Calculated results with some random noise added

According to approximate HSE06, an Y_Zr-Sc_Hf pair in monoclinic ordered Hf0.5Zr0.5O2 [Pc] (alloy in an ordered configuration) (remark: the host may rearrange around Sc_Hf–Y_Zr(+2); the host may rearrange around Sc_Hf–Y_Zr(+1)) has a transition level above valence band (+2/+1) of 0.48 eV.